Estimates, from a fitted model

# ML-estimated volume resistivity [μΩ cm]; ML-estimated hardness [GPa]
Gd2In2SnPd5 intermetallic is 47 3.70
Tb2Bi intermetallic is 150 1.95
Cr2Ga2S (chromium gallium sulfide) is 140 3.21
ScAsGe is 75 4.76
Ti2Te2As is 150 2.77
Ba10Ga3Ge7 (barium gallium germanide) is 230 2.23
PrPd2B2N is 90 10.4
La0.92N0.08B6 is 11 25.2
Mn3Si5Tm2 is 210 9.9
Nb2Ga2C (niobium gallium carbide) is 59 4.26
CoOs2 intermetallic is 18 6.6
Ni2FeGa is 20 2.29
Mn2GeC (No. 194) is 73 3.25
Ti6Ir12Sm intermetallic is 120 9.3
K24Ge136 (potassium germanide) is 110 3.55
Er3Co2Ge3 (erbium cobalt germanide) is 120 5.6